Properties predicted by machine learning for possibly hypothetical materials (not calculations):

## PbS3Si [C2/c]
ML-r²SCAN+rVV10 results
vibrational free energy (600 K): -144 meV/atom

## IrLa2Rh3 [R3m]
ML-r2SCAN results
vibrational free energy (600 K): -208 meV/atom

## Ba5GeN2 [Pnma]
ML-r2SCAN results
vibrational free energy (600 K): -223 meV/atom

## GdO4U [P-1]
ML-r2SCAN results
vibrational free energy (600 K): -74 meV/atom

## GaNbO6W [P-421m]
ML-r²SCAN+U results
vibrational free energy (600 K): -36 meV/atom

## NiAs [P63/mmc]
ML-r2SCAN results
vibrational free energy (600 K): -148 meV/atom

## O6PdSSr [P312]
ML-r2SCAN results
vibrational free energy (600 K): -16 meV/atom

## KLiTe2 [C2]
ML-r²SCAN+rVV10 results
vibrational free energy (600 K): -218 meV/atom

## CuTiTeO6 [C2/c]
ML-r2SCAN results
vibrational free energy (600 K): -32 meV/atom

## rubidium strontium fluoride [P212121]
ML-r2SCAN results
vibrational free energy (600 K): -161 meV/atom

## CdCsScSe3 [P-1]
ML-r²SCAN+rVV10 results
vibrational free energy (600 K): -216 meV/atom

## O6PbRu2 [P4/nmm]
ML-r2SCAN results
vibrational free energy (600 K): -57 meV/atom

## grossite (monocalcium dialuminate)
ML-r2SCAN results
vibrational free energy (600 K): 0 meV/atom

## Ni2O5Y2 [I-4]
ML-r²SCAN+U results
vibrational free energy (600 K): -57 meV/atom

## AlBr7Pd6Se7Sr3 [Pnma]
ML-r²SCAN+rVV10 results
vibrational free energy (600 K): -196 meV/atom

## Cu2KPS4 [Pmn21]
ML-r²SCAN+rVV10 results
vibrational free energy (600 K): -136 meV/atom

## Hf3MoN2Nb3Zr4 [P63/mmc]
ML-r2SCAN results
vibrational free energy (600 K): -141 meV/atom

## aluminium arsenite [Pnma]
ML-r2SCAN results
vibrational free energy (600 K): -20 meV/atom

## Fe14Ga9O47PdRu7 [R3]
ML-r2SCAN results
vibrational free energy (600 K): -36 meV/atom

## Al3CaCu2 [P6/mmm]
ML-r2SCAN results
vibrational free energy (600 K): -121 meV/atom

## CdGeHf5O13 [I-42m]
ML-r2SCAN results
vibrational free energy (600 K): -50 meV/atom

## Be2TeS [I-42d]
ML-r2SCAN results
vibrational free energy (600 K): -57 meV/atom

## As8Ba3Na8Si3 [Aem2]
ML-r2SCAN results
vibrational free energy (600 K): -180 meV/atom

## RbTl3Ge4Se8 [Pnma]
ML-r²SCAN+rVV10 results
vibrational free energy (600 K): -241 meV/atom

## Ba2MnAlO6 [P21/c]
ML-r²SCAN+U results
vibrational free energy (600 K): -66 meV/atom

## NbO6ScTi2 [P1]
ML-r²SCAN+U results
vibrational free energy (600 K): -33 meV/atom

## Sb2Sn2Se5 [P-3m1]
ML-r²SCAN+rVV10 results
vibrational free energy (600 K): -237 meV/atom

## Cd3Ga2S11Zn6 [P-1]
ML-r2SCAN results
vibrational free energy (600 K): -146 meV/atom

## TiP2O7 [Pa-3]
ML-r2SCAN results
vibrational free energy (600 K): 7 meV/atom

## MgSe [R3m]
ML-r²SCAN+rVV10 results
vibrational free energy (600 K): -146 meV/atom

## Ba2IP7 [P21/m]
ML-r²SCAN+rVV10 results
vibrational free energy (600 K): -142 meV/atom

## CuGeK2RhS6 [Fddd]
ML-r²SCAN+rVV10 results
vibrational free energy (600 K): -143 meV/atom